Estimated by a model fitted to DFT

Within ML-estimated r2SCAN+rVV10, the Ho(0001)/KTbS2(10-14) interface (remark: this method failed a lab check: work of separation) is found to have a W_sep of 1.63 J m⁻².
Within ML-estimated r2SCAN+rVV10, Ce(111)/TaC(110) (rock salt type) (remark: this method has passed no lab check, and failed one on pairs that react) is found to have a W_sep of 4.55 J m⁻².
Within ML-estimated r2SCAN+rVV10, the Mg2PN3(100)/Te2SO7(110) interface is found to have a W_sep of 1.33 J m⁻².
Within ML-estimated r2SCAN+rVV10, the BaF2(111)/FeGa3(111) interface is found to have a W_sep of 0.56 J m⁻².